SnCuIn2S4 (No. 82) / ML-r²SCAN / hole polaron mass 1.50 m_e
NbAuSi (No. 139) / ML-r²SCAN / absorption of a small sphere in water (400 to 700 nm) 12.6 μm²/μm³
Y3Rh2In7 (No. 65) / ML-r²SCAN / states at the Fermi level 0.509 per eV per atom
Ru3RhWBr6O9 (No. 8) / ML-r²SCAN+rVV10 / lead of parallel spins over the best other order -14 meV per magnetic atom